Neural-network predictions for known or invented materials (not simulated directly).

Sr2Mg3Se5(001) surface (Pmma, orthorhombic) by ML-r²SCAN → surface formation energy 0.47 J/m²
LiAlGe6 (P-1), (110) surface by ML-r2SCAN+rVV10 → IP 4.37 eV
silicon(IV) oxide (P3_221, trigonal), H_i by ML-DD-RSH-CAM (remark: further charges may be stable) → trap level Et − Ev (0/+) 7.15 eV
Sn2Sr5As4S13 (I-4) by ML-HSE06 → estimated energy band gap 2.51 eV